Values estimated by a neural network for materials that may not exist (not calculations):

At the ML-r²SCAN+rVV10 level, 2L-Fe<sub>2</sub>Al<sub>2</sub>Se<sub>5</sub> (remark: this method failed a lab check) shows a work of adhesion (W<sub>ad</sub>) of 0.261 J/m².